According to ML-r2SCAN meta-GGA, TiZnIn2SnO8 (space group No. 146) has a vibrational Helmholtz energy A_vib at 1000 K of -222 meV per atom.
According to ML-r2SCAN meta-GGA, SrAl4O7 (space group C2/c) has a vibrational Helmholtz energy A_vib at 1000 K of -155 meV per atom.
At the ML-r2SCAN+rVV10 level, GdAsSSe2 (space group R3m) shows a vibrational Helmholtz energy A_vib at 1000 K of -446 meV per atom.
According to ML-r2SCAN meta-GGA, zinc selenate (ZnSeO4) (space group No. 63) has a vibrational Helmholtz energy A_vib at 1000 K of -216 meV per atom.
According to ML-r2SCAN meta-GGA, Ba3CaRhO6 (space group No. 167) has a vibrational Helmholtz energy A_vib at 1000 K of -294 meV per atom.
At the ML-r2SCAN+rVV10 level, Rb2CuTaSe4 (space group No. 70) shows a vibrational Helmholtz energy A_vib at 1000 K of -503 meV per atom.
At the ML-r2SCAN+rVV10 level, Sr21Sb4AsP9 (space group No. 14) shows a vibrational Helmholtz energy A_vib at 1000 K of -466 meV per atom.
At the ML-r2SCAN+U level, MoGeF6 (space group No. 148) shows a vibrational Helmholtz energy A_vib at 1000 K of -305 meV per atom.
At the ML-r2SCAN meta-GGA level, HfTi7V3Sb3N4 (space group R-3m) shows a vibrational Helmholtz energy A_vib at 1000 K of -278 meV per atom.
According to ML-r2SCAN meta-GGA, RbSc3Se5 (space group P2221) has a vibrational Helmholtz energy A_vib at 1000 K of -428 meV per atom.
According to ML-r2SCAN meta-GGA, Ti2In6Ga4SnIr2 (space group No. 6) has a vibrational Helmholtz energy A_vib at 1000 K of -463 meV per atom.
According to ML-r2SCAN meta-GGA, ordered Ba0.8Ca0.2F2 (space group No. 87) has a vibrational Helmholtz energy A_vib at 1000 K of -359 meV per atom.
At the ML-r2SCAN+U level, CuTi2O5 (space group No. 63) shows a vibrational Helmholtz energy A_vib at 1000 K of -199 meV per atom.
At the ML-r2SCAN meta-GGA level, Zn(NO3)2 (space group Pa-3) shows a vibrational Helmholtz energy A_vib at 1000 K of -162 meV per atom.
According to ML-r2SCAN+rVV10, Cu2SnPS4F (space group P21/c) has a vibrational Helmholtz energy A_vib at 1000 K of -356 meV per atom.
At the ML-r2SCAN meta-GGA level, Sr6GaIr2Ru2O18 (space group No. 216) shows a vibrational Helmholtz energy A_vib at 1000 K of -258 meV per atom.
According to ML-r2SCAN meta-GGA, CuMnSe2 (space group P-42m) has a vibrational Helmholtz energy A_vib at 1000 K of -446 meV per atom.
At the ML-r2SCAN meta-GGA level, CaSbF7 (space group No. 2) shows a vibrational Helmholtz energy A_vib at 1000 K of -283 meV per atom.
According to ML-r2SCAN meta-GGA, SrCa3Zn8Pd12 (space group P6422) has a vibrational Helmholtz energy A_vib at 1000 K of -447 meV per atom.
At the ML-r2SCAN meta-GGA level, MgSc2ZrO6 (space group No. 73) shows a vibrational Helmholtz energy A_vib at 1000 K of -186 meV per atom.
According to ML-r2SCAN meta-GGA, BaSr2Nb3CoC3 (space group No. 176) has a vibrational Helmholtz energy A_vib at 1000 K of -326 meV per atom.
According to ML-r2SCAN meta-GGA, Mg6TiS8 (space group No. 225) has a vibrational Helmholtz energy A_vib at 1000 K of -300 meV per atom.
At the ML-r2SCAN+U level, SrFe(SO4)2 (space group No. 2) shows a vibrational Helmholtz energy A_vib at 1000 K of -180 meV per atom.
According to ML-r2SCAN+rVV10, ordered Ba2Hf0.5Ti0.5Se4 (space group No. 11) has a vibrational Helmholtz energy A_vib at 1000 K of -492 meV per atom.
According to ML-r2SCAN meta-GGA, PrH2CS2O6 (space group No. 12) has a vibrational Helmholtz energy A_vib at 1000 K of -125 meV per atom.
According to ML-r2SCAN meta-GGA, LaYB2O6 (space group No. 2) has a vibrational Helmholtz energy A_vib at 1000 K of -165 meV per atom.
According to ML-r2SCAN meta-GGA, CaZn3F8 (space group No. 8) has a vibrational Helmholtz energy A_vib at 1000 K of -307 meV per atom.
At the ML-r2SCAN meta-GGA level, Zr(CrO4)2 (space group No. 62) shows a vibrational Helmholtz energy A_vib at 1000 K of -215 meV per atom.
At the ML-r2SCAN+rVV10 level, AgZn2InSe4 (space group Cm) shows a vibrational Helmholtz energy A_vib at 1000 K of -472 meV per atom.
At the ML-r2SCAN meta-GGA level, YPO4 (space group C2/m) shows a vibrational Helmholtz energy A_vib at 1000 K of -158 meV per atom.
At the ML-r2SCAN meta-GGA level, In3Sb2Rh2 (space group No. 65) shows a vibrational Helmholtz energy A_vib at 1000 K of -494 meV per atom.
According to ML-r2SCAN meta-GGA, La2EuS4 (space group I-42d) has a vibrational Helmholtz energy A_vib at 1000 K of -403 meV per atom.